ML-DFT (r2SCAN) predicts that Cs₃VO₃S (space group R3c) (T = 300 K) has an isotopically pure lattice thermal conductivity of 0.49 W/(m K).

ML-DFT (r2SCAN) predicts that ZnS₂O₇ (space group P1̄) (T = 300 K) has an isotopically pure lattice thermal conductivity of 1.45 W/(m K).

ML-r2SCAN+rVV10 predicts that LiMgAl₇P₈ (space group F4̄3m) (T = 300 K) has an isotopically pure lattice thermal conductivity of 38 W/(m K).

ML-DFT (r2SCAN) predicts that YWN₃ (space group C2/c) has a mean lattice thermal conductivity with one isotope of each element at 300 K by the Boltzmann equation in r2SCAN of 6.9 W/(m K).

ML-DFT (r2SCAN) predicts that GeTa(VO₄)₃ (space group R3c) (T = 300 K) has an isotopically pure lattice thermal conductivity of 1.52 W/(m K).

ML-r2SCAN+rVV10 predicts that Cs₂AuI₅ (space group I4mm) (T = 300 K) has an isotopically pure lattice thermal conductivity of 0.262 W/(m K).

ML-DFT (r2SCAN) predicts that LuYO₂F₂ (space group R3m) (T = 300 K) has an isotopically pure lattice thermal conductivity of 6.9 W/(m K).

ML-DFT (r2SCAN) gives Fe3GaN4 (space group Cm) (at 300 K) an isotopically pure lattice thermal conductivity of 82 W/(m K).